Estimates, from a fitted model

For each compound: ML-estimated band gap [electronvolts]; ML-estimated H_V [GPa]; ML-estimated compression modulus [GPa]; ML-estimated ΔH_f [eV/atom]; ML-estimated static dielectric constant
SnAgGaSe4 1.57, 2.4, 32.4, -0.49, 11
triclinic Rb2SnAu2S4 (P-1) 2.76, 1.1, 16.6, -0.75, 10
Re3Rb7BH31 5.38, 1.1, 14.5, -0.24, 5.6
Li2SiTe3 1.83, 1.9, 24.8, -0.65, 9
Sr3S3AgO8 3.70, 4.2, 62, -2.19, 10
K6ZnP2W6O27 3.48, 4.1, 60, -2.36, 12
Tb4Ti(SO)4 0.97, 5.7, 101, -3.03, 27
Ge0.64Sn0.36S 1.38, 1.0, 36.6, -0.44, 25
Mg0.25Zn0.75Ga2O4 4.61, 12, 190, -2.26, 10
LiBa0.95Ca0.05H3 3.77, 2.9, 36.5, -0.61, 13
ScRb3P3 1.26, 2.0, 23.6, -0.78, 11
AgBiSe1.91S0.09 0.47, 0.59, 56, -0.27, 90
Bi2ScClO4 2.55, 3.3, 79, -2.15, 24
Ag3Ga3Zn2S8 2.72, 2.7, 68, -0.73, 9
Sr3Se0.99O0.01Te2 3.48, 1.6, 40.0, -2.09, 10
Cd4LaB3O10 3.75, 5.6, 118, -2.28, 12
CaBeH4O4 6.71, 3.0, 43.0, -1.96, 7.7
Cs2YCu3Te4 1.38, 1.9, 28.9, -0.91, 11
H6CuP2N2 2.97, 2.3, 17.0, -0.14, 5.3
KIn0.7Ga0.3As2Se7 1.84, 1.1, 18.3, -0.42, 13
PrB66 0.93, 34, 203, -0.15, 12
Sr2NaAg3Se5 1.31, 1.1, 41.1, -1.08, 16
K2BaSnSe4 2.55, 1.1, 20.2, -1.36, 10
Na0.45Ag0.05GeMg1.75S4 3.00, 3.2, 47.8, -1.17, 9
Ag18Mn3Na6P2Se20 1.47, 1.0, 41.7, -0.46, 13
GdTiFeSO4 1.23, 6.2, 120, -2.72, 24
Cmcm EuScCuSe3 1.38, 2.3, 55, -1.66, 19
monoclinic B5BaLi0.15Na0.85O9 (P21/c) 4.76, 5.8, 39.2, -2.78, 6.7
Mg2SiSe4 3.02, 2.8, 51, -1.12, 10
Co0.7Mg0.3I2O6 3.15, 3.4, 36.9, -0.69, 9
Ca(H2PO4)2·2H2O 7.37, 1.7, 36.8, -1.82, 5.8
LuCsSe2 3.13, 1.7, 40.6, -1.93, 11